Machine-learning estimates, not calculations

At the estimated HSE06 hybrid DFT level, a N–K defect pair (N$_{\mathrm{i}}$–K$_{\mathrm{i}}$) in α-gallium nitride (remark: shallow levels aren't counted) shows a donor level (+1/0) above E$_{v}$ of 1.85 eV.
According to estimated HSE06 hybrid DFT, a B–Al defect pair (BW–AlW) in 2H-tungsten diselenide has an association energy (energy cost of separating the pair) for neutral pair from neutral constituents of 0.8 eV.
At the estimated HSE06 hybrid DFT level, Hf on La's site next to Mg on La's site in hexagonal La2O3 (P-3m1) shows an association energy (energy cost of separating the pair) for Hf$_{\mathrm{La}}$ (q = +1) + Mg$_{\mathrm{La}}$ (q = -1) ⇌ (Hf$_{\mathrm{La}}$-Mg$_{\mathrm{La}}$) (q = 0) of 0.38 eV.
At the surrogate HSE06 hybrid DFT level, a Ti–Cd defect pair (TiHf–CdZr) in HZO (Pc, #7) (ordered alloy phase) (remark: shallow levels aren't counted) shows an acceptor level (0/-1) above E$_{v}$ of 1.06 eV.
At the ML-predicted HSE06 hybrid DFT level, a Mg–C defect pair (MgB–CN) in hexagonal boron nitride shows an association energy (energy cost of separating the pair) for C$_{\mathrm{N}}$ (q = -1) + Mg$_{\mathrm{B}}$ (q = -1) ⇌ (C$_{\mathrm{N}}$-Mg$_{\mathrm{B}}$) (q = -2) of -1.58 eV.
At the estimated HSE06 hybrid DFT level, a P–C defect pair (PN–CSi) in disilicon dinitride oxide (Cmc2$_{1}$, #36) (remark: shallow levels aren't counted) shows a double donor level (+2/+1) above E$_{v}$ of 0.95 eV.
At the surrogate HSE06 hybrid DFT level, a Ni–Ba defect pair (Ni$_{\mathrm{i}}$–Ba$_{\mathrm{Hf}}$) in monoclinic hafnium oxide (P2$_{1}$/c, #14) (remark: shallow levels aren't counted) shows a triple donor level (+3/+2) above E$_{v}$ of 0.65 eV.
According to surrogate HSE06 hybrid DFT, an O–Ge defect pair (OS–GeW) in 2H-tungsten disulfide has an association energy (energy cost of separating the pair) for Ge$_{\mathrm{W}}$ (q = -2) + O$_{\mathrm{S}}$ (q = 0) ⇌ (Ge$_{\mathrm{W}}$-O$_{\mathrm{S}}$) (q = -2) of 0.17 eV.
At the ML-predicted r2SCAN meta-GGA level, Cr migration by the interstitial mechanism in SiGe (F-43m) (ordered zinc-blende, charge -1) shows a migration barrier of 0.76 eV.
At the ML-estimated HSE06 hybrid DFT level, a Sc–Ge defect pair (ScMo–GeMo) in 2H-molybdenum disulfide (remark: shallow levels aren't counted) shows a double acceptor level (-1/-2) below E$_{c}$ of 0.92 eV.
According to ML-HSE06 hybrid DFT, Br on O's site next to interstitial Li in Cu2O (Pn-3m) has an association energy (energy cost of separating the pair) for Fermi level at the valence band maximum of -0.27 eV.
At the surrogate HSE06 hybrid DFT level, a Zn–Ge defect pair (ZnGa–GeGa) in β-gallium oxide (C2/m, #12) shows an association energy (energy cost of separating the pair) for Fermi level in the middle of the gap of 0.52 eV.